Approximate values from a learned model for known or invented materials (not calculations)

* CaP₆N₁₂H₄ (Fmm2): ML-r²SCAN shifted to the HSE06 gap refractive index at 589 nm for light polarized along c 1.90
* Li₂TiNpO₆ (R3): ML-r²SCAN shifted to the HSE06 gap refractive index at 589 nm for light polarized along c 2.21